Estimated by a model fitted to DFT

tetragonal zirconium oxide, Feᵢ migration, triply positive by ML-estimated hybrid DFT (HSE06) -> migration barrier 2.19 eV
monoclinic IGZO (InGaZnO₄) (P2/m), indium-site tungsten adjacent to oxygen-site fluorine (W_In–F_O), ordered arrangement of the alloy atoms by ML-hybrid DFT (HSE06) (remark: shallow levels aren't counted) -> ε(2+/3+) − Ev 2.33 eV
theta-aluminium oxide (C2/m), interstitial sodium atom adjacent to aluminum-site zirconium (Naᵢ–Zr_Al) by estimated hybrid DFT (HSE06) -> pairing energy (Fermi energy at the conduction band edge, positive if bound) 0.82 eV
monoclinic gallia, interstitial gallium adjacent to gallium-site lanthanum (Gaᵢ–La_Ga) by surrogate hybrid DFT (HSE06) -> pairing energy (Fermi energy at mid-gap, positive if bound) 0.37 eV
cubic gallium(III) phosphide, phosphorus-site nitrogen adjacent to gallium-site cadmium (N_P–Cd_Ga) by surrogate hybrid DFT (HSE06) -> pairing energy (Fermi energy at the conduction band edge, positive if bound) 0.41 eV
h-boron nitride, boron-site rhenium adjacent to boron-site lithium (Re_B–Li_B) by surrogate hybrid DFT (HSE06) -> pairing energy (Fermi energy at mid-gap, positive if bound) 3.35 eV
MoS2 (P63/mmc), Nb migration by the interstitial mechanism, bulk 2H, charge +1 by ML-predicted hybrid DFT (HSE06) -> migration barrier 1.41 eV
alpha-quartz silicon dioxide, silicon-site lutetium adjacent to oxygen-site carbon (Lu_Si–C_O) by ML-estimated hybrid DFT (HSE06) -> pairing energy ((C_O-Lu_Si)[3+] from C_O[2+] + Lu_Si[+], positive if bound) 5.08 eV
zinc-blende ZnS, tantalum–vacancy pair moving on the zinc sublattice, singly negative by ML-DFT (r2SCAN) -> migration barrier 1.71 eV
bixbyite In2O3 (Ia-3), Mo on In's site next to interstitial Ni by estimated hybrid DFT (HSE06) (remark: shallow levels aren't counted) -> ε(0/+) − Ev 2.58 eV
2H-tungsten diselenide (P6₃/mmc), interstitial iron atom adjacent to tungsten-site silicon (Feᵢ–Si_W) by estimated hybrid DFT (HSE06) (remark: shallow levels aren't counted) -> ε(0/+) − Ev 0.1 eV
α-gallium(III) nitride, interstitial lithium atom adjacent to nitrogen-site selenium (Liᵢ–Se_N) by surrogate hybrid DFT (HSE06) -> pairing energy ((Se_N-Liᵢ)[2+] from Se_N[+] + Liᵢ[+], positive if bound) -0.35 eV